Ho$_3$HgTe$_2$ (Immm) by ML-r²SCAN+rVV10 => K$_0$ 67 GPa
PtPd$_2$Ga$_3$La$_6$ (P$\bar{3}$m1) by ML-r²SCAN => K$_0$ 61 GPa